Machine-learning estimates, not calculations

[ML-estimated r2SCAN+rVV10] TiB2(10-12)/CsAu(110) interface (remark: this method failed a lab check: work of separation): work of separation per unit area = 1.3 J/m^2
[ML-estimated r2SCAN+rVV10] I4/mmm Sr4As2O(001) on P42/mnm Bi2MgO6(100): work of separation per unit area = 3.1 J/m^2